Compound, Method, Remark, Static dielectric constant
amorphous Hf53Mo37Ca10 oxynitride with 34% N, ML-r2SCAN, a learned potential made the glass, 21.4
amorphous Ge0.38As0.06Se0.56, ML-r2SCAN, a learned potential made the glass, 13.3